Estimates from a network trained on simulations for real and hypothetical materials (not calculations).

When Nb9 O10 (C2/m) is calculated with ML-r2SCAN+U, the predicted energy gap is 0.00 eV. We ran ML-r2SCAN+U on a neutral $\mathrm{V_{O}}$ center in Mn1 O6 Sr2 W1 (Fm-3m) (O-rich) and found that its formation energy is 5.72 eV. We ran an ML model of a dielectric-dependent hybrid + SOC on the Pb$_{0.5}$Sr$_{0.5}$HfO$_3$/La$_{0.5}$Bi$_{0.5}$In$_{0.5}$Lu$_{0.5}$O$_3$ heterojunction on LaAl$_{0.25}$Sc$_{0.75}$O$_3$(001) (remark: this method failed a lab check) and found that its conduction band offset of La$_{0.5}$Bi$_{0.5}$In$_{0.5}$Lu$_{0.5}$O$_3$ with respect to Sr$_{0.5}$Pb$_{0.5}$HfO$_3$ is 0.06 eV. When amorphous Al60Hf40 oxynitride with 49% N is calculated with ML-r2SCAN with HSE06's shift (remark: a learned potential made the glass; this method failed a lab check), the predicted band gap energy by the Tauc method is 3.80 eV. We ran ML-r²SCAN on Te4 Ti5(001) surface (P2$_1$/m) and found that its E$_{surf}$ is 0.36 J m-2. When the PbWO$_4$(101)/Cu$_3$Au(111) interface is calculated with ML-r2SCAN+rVV10 with HSE06 band edges, the Φ$_{Bn}$ is 2.07 eV. When KTmGeO4 (Pnma) is calculated with ML-r²SCAN, the valence-band hole effective mass is 3.3 m_e. When Rb1 Rh1 S2(01-12) surface (R-3m) is calculated with ML-r2SCAN+rVV10, the E$_{surf}$ is 0.67 J m-2. When a neutral $\mathrm{V_{O}}$ center in Nb1 O1 Ta1 (P4/nmm) (O-rich) is calculated with ML-r²SCAN, the formation energy is 5.22 eV. We ran ML-PBEsol on Gd1 Os2 (P6$_3$/mmc) and found that its intrinsic resistivity at 300 K is 69 μΩ·cm. We ran ML-HSE06 + SOC on the Al$_{0.1875}$In$_{0.8125}$Sb/Al$_{0.8125}$In$_{0.1875}$Sb heterojunction on InSb(001) (remark: this method failed a lab check) and found that its conduction band offset of In$_{0.1875}$Al$_{0.8125}$Sb with respect to In$_{0.8125}$Al$_{0.1875}$Sb is 0.51 eV. When caesium dimolybdate (P-1) is calculated with ML-r²SCAN, the average electron effective mass is 17.2 m_e. We ran ML-HSE06 on a-Al$_2$O$_3$-MgO (41.8 mol% Al$_2$O$_3$, balance MgO) (remark: a learned potential made the glass) and found that its predicted E$_g$ (with band tails) is 4.80 eV. We ran ML-r²SCAN on palladium containing dissolved osmium at 900 kelvin and found that its Gibbs energy of GB segregation is -0.18 eV. We ran ML-r2SCAN, from the Fermi surface on C1 Ni2 Si2 (C2/c) and found that its mean plasma energy ħω_p is 3.45 eV. We ran ML-r2SCAN+rVV10 on a-Hf$_{0.31}$Al$_{0.27}$Si$_{0.23}$Y$_{0.19}$O$_x$N$_y$ (N/(N+O) = 0.31) (remark: a learned potential made the glass) and found that its ρ is 5.78 g/cc. We ran ML-r²SCAN on Cu5 In1 Nb2(103) surface (Immm) and found that its E$_{ad}$ of H using r²SCAN is -0.78 eV. When the NiGe(111)/Pd(111) interface is calculated with ML-r2SCAN+rVV10 (remark: this method failed a lab check), the work of separation is 3.35 J m-2. When a-Ge$_{0.49}$Si$_{0.41}$Zr$_{0.1}$O$_2$ is calculated with ML-r²SCAN (remark: a learned potential made the glass), the static dielectric constant ε$_0$ is 5.52. When a $\mathrm{V_{S}}$ center in Ag8 Cu12 K6 Na4 S15 (Pna2$_1$) is calculated with ML-r2SCAN+rVV10 with HSE06 band edges (remark: further charges may be stable), the (+1/0) CTL above the VBM is 0.44 eV. We ran ML-r²SCAN on silver containing dissolved fluorine at 700 kelvin and found that its Gibbs energy of GB segregation is -0.60 eV. When Ru$_5$Si$_3$(100) deposited on Mg$_2$GeO$_4$(111) is calculated with ML-r2SCAN+rVV10 (remark: this method failed a lab check), the work of separation is 2.91 J m-2. When SrCaO2 (R-3m) is calculated with ML-r²SCAN (remark: without LO-TO splitting), the highest Γ-point phonon frequency is 455 cm-1. We ran ML-r²SCAN on Cu1 In1 Mg2 (P4/mmm) and found that its predicted energy gap is 0.00 eV.